At the ML-r2SCAN+rVV10 level, monolayer h-BN on PdBi2 shows a W_ad (unrelaxed) of 0.27 J/m².
At the ML-DFT-r2SCAN level, amorphous Hf35Ge34Si31 oxynitride with 25% N (remark: a learned potential made the glass) shows a static relative permittivity of 11.0.
According to ML-HSE06+SOC, the junction between Ge and SiGe (12.5% Ge), strained to GaAs (110) (remark: this method failed a lab check) has a VBO (Ge relative to Si₀.₈₇₅Ge₀.₁₂₅) of 0.53 eV.
At the ML-r2SCAN+rVV10 with HSE06 band edges level, the point defect Li_Sr in Sr₂ZnSb₂ (Ibam) (remark: further charges may be stable) shows a (+1/0) thermodynamic transition level above the valence band edge of 0.01 eV.
According to ML-DFT-r2SCAN, Nb₃Al₃CoN₂ (Pmm2) has a Drude plasma energy ħΩ_p of 2.56 eV.
At the ML-r2SCAN+rVV10 level, a-Zr₀.₈₈La₀.₁₂O₀.₉₅N₀.₆₆ (remark: a learned potential made the glass) shows a modulus of elasticity of 136 GPa.
At the ML-r2SCAN+rVV10 level, RuAl(110) on Ta-ended TaB2(0001) (aluminium diboride structure) (remark: this method failed a lab check) shows a reversible work per unit area to separate the interface into two free surfaces of 5.38 J/m².
At the ML-DFT-r2SCAN level, a-Ge₅₃Cu₂₇Hf₂₀ (remark: a learned potential made the glass) shows a formation energy E_f of -0.08 eV/atom.